Estimates from a network trained on simulations for possibly hypothetical materials.

ML-r2SCAN meta-GGA gives ZrZn15Cu7Pd2 intermetallic [No. 146] a mean interband ε2 from 800 to 2500 nm of 63.6. ML-r2SCAN meta-GGA predicts that Lu5In2Sb7 (lutetium indium antimonide) [No. 65] has a mean interband ε2 from 800 to 2500 nm of 21.1. ML-r2SCAN meta-GGA predicts that Y2IrTi3 intermetallic [No. 65] has a mean interband ε2 from 800 to 2500 nm of 37.0. ML-r2SCAN+rVV10 predicts that Al10Ge2AsSe7 [P4/mmm] has a mean interband ε2 from 800 to 2500 nm of 4.4. ML-r2SCAN meta-GGA predicts that VAl2 intermetallic [No. 62] has a mean interband ε2 from 800 to 2500 nm of 34.1. ML-r2SCAN meta-GGA predicts that Ba6AlAgRh9 intermetallic [No. 38] has a mean interband ε2 from 800 to 2500 nm of 29.9. ML-r2SCAN meta-GGA predicts that CY5S8 [P-4m2] has a mean interband ε2 from 800 to 2500 nm of 0.9. ML-r2SCAN meta-GGA gives LaNiCuAl intermetallic [No. 160] a mean interband ε2 from 800 to 2500 nm of 31.8.